Machine-learning estimates.

| compound | space group | functional | vibrational free energy at 50 K [meV atom⁻¹] |
|---|---|---|---|
| K₆I₅ | C2/m | ML-r2SCAN+rVV10 | 11.9 |
| LiMg₃Pb₂ | Pn3̄m | ML-r²SCAN | 26.2 |
| Hf6Bi2Mo3As6O39 | Pc | ML-r²SCAN | 71.7 |
| Na₃Lu₂Cl₉ | R3̄c | ML-r2SCAN+rVV10 | 26.6 |
| Ta2ZrPd4As4 | I-42m | ML-r²SCAN | 29.6 |
| Sr₂AgCuO₄ | P4/mmm | ML-r²SCAN | 45.8 |
| FeZn₂ | Cmmm | ML-r²SCAN | 30.1 |
| Ca3(SO4)3·2H2O | C2 | ML-r²SCAN | 126.4 |
| MgMnIrO6 | P-31c | ML-r2SCAN+U | 76.2 |
| In₂Ti₂O₅S₂ | I4/mmm | ML-r²SCAN | 57.7 |
| Rb₆Ca₃BC₃N₉ | Pna2₁ | ML-r²SCAN | 72.2 |
| K₃AgO | Pm3̄m | ML-r2SCAN+rVV10 | 20.2 |
| SrNSeO₃F₃ | P2₁/c | ML-r2SCAN+rVV10 | 70.2 |
| Cu₂ZnSiSe₂O₂ | Fmm2 | ML-r²SCAN | 47.5 |
| NaCd₂BeS₄ | I4̄2m | ML-r²SCAN | 38.5 |
| YNiP | P6₃/mmc | ML-r²SCAN | 37.7 |
| EuCuAs | P4/nmm | ML-r²SCAN | 21.4 |
| LiSm₂YIn₂Sb₆Te₁₇ | C2/c | ML-r²SCAN | 15.9 |
| GeIrTe | P2₁/c | ML-r²SCAN | 31.0 |
| Ga₂Rh₁₁S₃O₂₄ | P2₁/c | ML-r²SCAN | 77.7 |
| WCu₄Al₅ | P4/mmm | ML-r²SCAN | 39.2 |
| YNaMo₂O₈ | P3̄m1 | ML-r²SCAN | 66.4 |
| cadmium telluride | F4̄3m | ML-r2SCAN+rVV10 | 16.2 |
| Nb₃Ni₂Si | Fd3̄m | ML-r²SCAN | 36.3 |